Machine-learning estimates, not calculations

Task: estimate the ML-r2SCAN+rVV10 result for P6/mmm MgB2(10-11) on Fm-3m NdSe(100).
Answer: interface separation energy 1.4 J/m^2

Q: What does ML-r2SCAN+rVV10 give for SrPd2 (111) [Fd-3m]/YCu5 (10-10) [P6/mmm]?
A: The interface separation energy is 2.2 J/m^2.

Q: What does ML-r2SCAN+rVV10 give for the YSi (111)/AgMg (110) interface (remark: this method has passed no lab check, and failed one on pairs that react)?
A: The work of interfacial separation per unit area is 1.6 J/m^2.

Q: What does ML-r2SCAN+rVV10 give for Fm-3m Ir(111) on I4/mcm Ir3Si(101)?
A: The interface separation energy is 5.1 J/m^2.

Task: estimate the ML-r2SCAN+rVV10 result for Mo5Si3 (100) [I4/mcm]/Mo3Ge (100) [Pm-3n].
Answer: interface separation energy 4.7 J/m^2

Q: What does ML-r2SCAN+rVV10 give for the Ta2Si (101)/Nb (110) interface (remark: this method has passed no lab check, and failed one on pairs that react)?
A: The work of interfacial separation per unit area is 4.4 J/m^2.

Task: estimate the ML-r2SCAN+rVV10 result for SrHfO3 (001) [Pnma]/Ba3V2O8 (01-12) [R-3m].
Answer: interface separation energy 1.2 J/m^2

Q: What does ML-r2SCAN+rVV10 give for P6/mmm YbSi2(11-21) on Fm-3m ZrC(100)?
A: The interface separation energy is 2.3 J/m^2.

Q: What does ML-r2SCAN+rVV10 give for LuRh2 (110) [Fd-3m]/Ti5Si3 (10-10) [P63/mcm]?
A: The interface separation energy is 5.5 J/m^2.

Task: estimate the ML-r2SCAN+rVV10 result for Pm-3m YPd3(110) on I4/mcm KN3(100) (remark: this method failed a lab check: work of separation).
Answer: interface separation energy 1 J/m^2

Task: estimate the ML-r2SCAN+rVV10 result for Sn (100) [I41/amd]/Sr (10-10) [P63/mmc].
Answer: interface separation energy 1.6 J/m^2

Task: estimate the ML-r2SCAN+rVV10 result for P-3m1 TiTe2(0001) on Pm-3m ZrIr3(111).
Answer: interface separation energy 1.7 J/m^2

Q: What does ML-r2SCAN+rVV10 give for Nb2Se (001) [C2/m]/TiAl (101) [P4/mmm]?
A: The interface separation energy is 1.9 J/m^2.

Q: What does ML-r2SCAN+rVV10 give for Ti (10-11) [P63/mmc]/NiTe2 (0001) [P-3m1]?
A: The interface separation energy is 2.7 J/m^2.

Q: What does ML-r2SCAN+rVV10 give for R-3m Bi4Se3(0001) on P42/mnm RuO2(101)?
A: The interface separation energy is 0.6 J/m^2.

Q: What does ML-r2SCAN+rVV10 give for Pm-3m LuMg(100) on P-31c Ti3O(10-11)?
A: The interface separation energy is 2.8 J/m^2.

Q: What does ML-r2SCAN+rVV10 give for P42/mnm TaO2(110) on Pnma PtGe(011)?
A: The interface separation energy is 1.1 J/m^2.

Task: estimate the ML-r2SCAN+rVV10 result for Y(0001) on MoN(10−11) (δ-MoN structure) (remark: this method has passed no lab check, and failed one on pairs that react).
Answer: work of interfacial separation per unit area 3.5 J/m^2

Q: What does ML-r2SCAN+rVV10 give for WC (10-10) [P-6m2]/Ba2In2O5 (100) [Ima2] (remark: this method failed a lab check: work of separation)?
A: The interface separation energy is 2.1 J/m^2.

Q: What does ML-r2SCAN+rVV10 give for I4/mcm CuAl2(211) on Pm-3m CsPbCl3(100) (remark: this method failed a lab check: work of separation)?
A: The interface separation energy is 0.6 J/m^2.

Task: estimate the ML-r2SCAN+rVV10 result for InGaO3 (0001) [P63/mmc]/HgF2 (111) [Fm-3m].
Answer: interface separation energy 1.4 J/m^2

Task: estimate the ML-r2SCAN+rVV10 result for Er (0001) [P63/mmc]/LaPd3 (111) [Pm-3m].
Answer: interface separation energy 3 J/m^2

Q: What does ML-r2SCAN+rVV10 give for Ca4P2O (001) [I4/mmm]/SrZrN2 (10-14) [R-3m]?
A: The interface separation energy is 0.7 J/m^2.

Q: What does ML-r2SCAN+rVV10 give for Pnma NiGe(001) on P42/mnm TaO2(101)?
A: The interface separation energy is 1.6 J/m^2.